Estimated by a model fitted to DFT

{"formula": "Hf1 O2", "sg": "No. 29", "case": "Mo replacing Hf next to Sc replacing Hf", "xc": "surrogate hybrid DFT (HSE06)", "remark": "shallow levels aren't counted", "transition level above valence band (+2/+1) [eV]": 0.4}